ML-DFT-r2SCAN gives Li2O5PmTa [P-1, #2] a density of states effective mass of holes of 6 m0. ML-DFT-r2SCAN gives ordered Ca0.25Sr0.75O [P3m1, #156] a phonon free energy F_ph(100 K) of 42 meV atom⁻¹. ML-DFT-r2SCAN gives CMn2 [Pnnm, #58] a D(E_F) of 0.45 per eV per atom. ML-DFT-r2SCAN gives B3Zr [P-6m2, #187] an unscreened plasma energy of the conduction electrons of 4.3 eV. ML-r2SCAN+U predicts that Cl6FK4Mn [F-43m, #216] has a reflectance at 450 nm of 7 %. ML-r2SCAN+rVV10 and r2SCAN predicts that RaMgCd3Te5 [C2/c] has a centre of the most intense infrared absorption band of 167 1/cm. ML-r2SCAN+rVV10 predicts that La4PS3Te2Y2 [C2/m, #12] has a lowest plasmon frequency of 13 eV. ML-r2SCAN+rVV10 gives orthorhombic perovskite BaTiO3 (100)/cubic TiPtSn (100) a minimum interfacial distance of 1.9 Å. ML-DFT-r2SCAN predicts that MnPd2Sn [P4/mmm, #123] has an ε″ (interband, 1 eV) of 23. ML-DFT-r2SCAN predicts that Ge3MgSr2Zn4 [P-4m2, #115] has an unscreened plasma energy of the conduction electrons of 3.7 eV. ML-r2SCAN+rVV10 with HSE06 band edges predicts that the A-Nd2O3 (0001)/cubic CdS (110) heterojunction (remark: 4f levels left out) has an E_c(film) - E_c(substrate) of 2.4 eV. ML-DFT-r2SCAN gives Cr3Se3Zn [Cm, #8] a mean phonon frequency of 157 1/cm. ML-DFT-r2SCAN gives ordered Mg0.2Zn0.8Te [P3m1, #156] a maximum shear piezoelectric response d_shear of 2.7 pC/N. ML-r2SCAN+rVV10 predicts that anti-ThCr2Si2-type Gd2BiO2 (001)/scheelite-type SrZnF4 (001) has an interface dipole potential of 0.4 eV. ML-DFT-r2SCAN gives NdNbO4 (neodymium niobate) [I41/amd, #141] a max. polar LO freq. of 895 1/cm. ML-r2SCAN+rVV10 predicts that Br2ClH8NOP13 [P-1, #2] has a density of states effective mass of holes of 3.8 m0.